{"compound": "As3LiMg4O12", "space_group": "No. 122", "method": "ML-HSE", "predicted smallest valence-to-conduction band separation at the same k-point [eV]": 5.66}